Surrogate-model predictions for possibly hypothetical materials.

With ML-r2SCAN meta-GGA, we obtain for BaPd4As3 (space group #123) a reflectance (λ = 650 nm) of 61.1 %.
Calculations on RaC3Pt2 (space group P6/mmm) with ML-r2SCAN meta-GGA yield a reflectance (λ = 650 nm) of 38.1 %.
With ML-r2SCAN meta-GGA, we obtain for LaPt3AuNi (space group #99) a reflectance (λ = 650 nm) of 60.7 %.
With ML-r2SCAN meta-GGA, we obtain for Sc4Co3Ge (space group #123) a reflectance (λ = 650 nm) of 45.0 %.